Surrogate-model predictions (not calculations)

| compound | space group | theory | remark | result |
|---|---|---|---|---|
| P63/mmc Ti(10-10) on Fm-3m Pt(100) | - | ML-r²SCAN+rVV10 | - | work function difference (Ti minus Pt) -1.79 eV |
| MgCrC₂ | #194 | ML-r²SCAN + SOC | - | conduction-band spin splitting 0.0 meV |
| TlFeOF₃ | #31 | ML-HSE06 hybrid DFT | - | estimated E_gap with SO coupling 1.78 eV |
| RaMoF₆ | #2 | ML-r²SCAN+U shifted to the HSE06 gap | - | Δn(589 nm) 0.055 |
| YCu₅/O-terminated diamond (111) Schottky contact | - | ML-r²SCAN with HSE06 band edges | this method failed a lab check | hole Schottky barrier 1.20 eV |
| Rb₂Sr₂HgB₁₂P₁₂I₄ | #148 | ML-r²SCAN+rVV10 | - | D_calc 3.49 g/cm^3 |
| Rb₂CsBi₂Cl₉ | #25 | ML-r²SCAN+rVV10 | - | electron mass parallel to the c-axis 0.82 m_0 |
| Rb₃Ag₂HgBr₉ | #164 | ML-r²SCAN+rVV10 | - | interband ε2 at 0.75 eV 9.8 |